Estimated by a model fitted to DFT

hexagonal La2O3 (P-3m1), Fe on La's site next to Ge on La's site
functional: estimated HSE06
remark: shallow levels aren't counted
transition level above valence band (0/-2): 3.44 eV

monoclinic ZrO$_{2}$ (No. 14), Al at the Zr position neighboring P at the Zr position
functional: ML-predicted HSE06
binding energy (positive if they attract) (Al_Zr(0) + P_Zr(+1) → Al_Zr–P_Zr(+1)): 0.7 eV

HfO2 (Pca21), Te on O's site next to a vacancy of O
functional: ML-estimated HSE06
remark: shallow levels aren't counted
transition level above valence band (0/-2): 5.25 eV

bixbyite In2O3 (Ia-3), B on In's site next to Li on In's site
functional: surrogate HSE06
binding energy (positive if they attract) (B_In(0) + Li_In(-2) → B_In–Li_In(-2)): 0.23 eV

2H-MoS$_{2}$, Be at the Mo position neighboring Hf at the Mo position
functional: ML-HSE06
remark: shallow levels aren't counted
transition level above valence band (-1/-2): 0.7 eV

fluorite-type CaF$_{2}$, In interstitial migration, +1 charge state
functional: ML-HSE06
migration barrier: 1.15 eV

C (No. 227), substitutional Al dopant neighboring a substitutional Nb dopant
functional: ML-estimated HSE06
remark: shallow levels aren't counted
transition level above valence band (-1/-2): 5.21 eV

β-Si3N4 (P63/m), Sn on Si's site next to interstitial Be
functional: estimated HSE06
remark: shallow levels aren't counted
transition level above valence band (+2/0): 2.4 eV

2H-WSe$_{2}$, Ti at the W position neighboring the W vacancy
functional: ML-estimated HSE06
remark: shallow levels aren't counted
transition level above valence band (-2/-3): 1.34 eV

tetragonal SrTiO3 (I4/mcm), Al on Sr's site next to Ge on Sr's site
functional: estimated HSE06
binding energy (positive if they attract) (Al_Sr(0) + Ge_Sr(-2) → Al_Sr–Ge_Sr(-2)): 0.26 eV

cassiterite (SnO$_{2}$), C at the Sn position neighboring Cl at the O position
functional: estimated HSE06
remark: shallow levels aren't counted
transition level above valence band (+2/+1): 0.3 eV

HfSiO$_{4}$ (No. 141), W at the Si position neighboring Y at the Si position
functional: estimated HSE06
binding energy (positive if they attract) (W_Si(-3) + Y_Si(-1) → W_Si–Y_Si(-4)): -0.72 eV

orthorhombic NiSi, Mg–vacancy pair moving on the Si sublattice
functional: surrogate r²SCAN
migration barrier: 1.91 eV

MgO (Fm-3m), Zn on Mg's site next to interstitial Li
functional: estimated HSE06
binding energy (positive if they attract) (Zn_Mg(0) + Li_i(+1) → Zn_Mg–Li_i(+1)): 0.23 eV

BN (F-43m), F on N's site next to Sb on B's site
functional: surrogate HSE06
binding energy (positive if they attract) (F_N(+1) + Sb_B(+1) → F_N–Sb_B(+2)): 2.49 eV

zinc-blende InP, Ga at the In position neighboring the In vacancy
functional: ML-estimated HSE06
binding energy (positive if they attract) (Ga_In(0) + v_In(-1) → Ga_In–v_In(-1)): 0.12 eV

wurtzite GaN (P63mc), Na on Ga's site next to interstitial N
functional: ML-HSE06
binding energy (positive if they attract) (Na_Ga(-2) + N_i(+1) → Na_Ga–N_i(-1)): 1.83 eV

diamond cubic Si, substitutional Ag dopant neighboring a substitutional Sc dopant
functional: ML-estimated HSE06
binding energy (positive if they attract) (Ag_Si(0) + Sc_Si(0) → Ag_Si–Sc_Si(0)): 1.7 eV

wurtzite AlN, Mn at the Al position neighboring the Al vacancy
functional: ML-HSE06
binding energy (positive if they attract) (Mn_Al(-1) + v_Al(-1) → Mn_Al–v_Al(-2)): 0.63 eV

2H-WS2 (P63/mmc), Mo on W's site next to interstitial S
functional: surrogate HSE06
binding energy (positive if they attract) (Fermi level at the conduction band's bottom): 0.16 eV

alpha-Al$_{2}$O$_{3}$, In at the Al position neighboring Sc at the Al position
functional: surrogate HSE06
binding energy (positive if they attract) (between neutral defects): 0.06 eV

zinc-blende GaAs, Ni at the Ga position neighboring P at the Ga position
functional: ML-HSE06
remark: shallow levels aren't counted
transition level above valence band (+1/0): 1.08 eV

wurtzite ZnO, Ag at the Zn position neighboring the O vacancy
functional: surrogate HSE06
binding energy (positive if they attract) (between neutral defects): 1.59 eV

4H-SiC, Al at the Si position neighboring In at the Si position
functional: ML-estimated HSE06
binding energy (positive if they attract) (Al_Si(-1) + In_Si(0) → Al_Si–In_Si(-1)): 0.14 eV

sinoite (Si$_{2}$N$_{2}$O), Cl at the N position neighboring Li at the Si position
functional: ML-HSE06
binding energy (positive if they attract) (Cl_N(+2) + Li_Si(-2) → Cl_N–Li_Si(0)): 4.09 eV

wurtzite BeO (P63mc), As on O's site next to interstitial Cu
functional: surrogate HSE06
remark: shallow levels aren't counted
transition level above valence band (+4/+3): 0.53 eV

cubic BAs (F-43m), Mg on B's site next to interstitial vanadium (V, which isn't a vacancy)
functional: surrogate HSE06
binding energy (positive if they attract) (Mg_B(-1) + vanadium_i(+1) → Mg_B–vanadium_i(0)): 0.93 eV

zircon-type ZrSiO$_{4}$, Al at the Zr position neighboring Fe at the Zr position
functional: surrogate HSE06
remark: shallow levels aren't counted
transition level above valence band (+2/+1): 0.05 eV

alpha-quartz SiO2 (P3221), B on Si's site next to Na on Si's site
functional: ML-predicted HSE06
remark: shallow levels aren't counted
transition level above valence band (0/-1): 2.25 eV

Y3Al5O12 (Ia-3d), Ru migration by the interstitial mechanism, garnet, charge 0
functional: ML-estimated r²SCAN
migration barrier: 0.99 eV

GeO2 (P3121), C migration by the vacancy mechanism, α-quartz, on O's site, paired with a vacancy of O, charge -2
functional: ML-r²SCAN
migration barrier: 3.44 eV

zinc-blende ZnS, Y–vacancy pair moving on the Zn sublattice, -1 charge state
functional: ML-predicted r²SCAN
migration barrier: 1.57 eV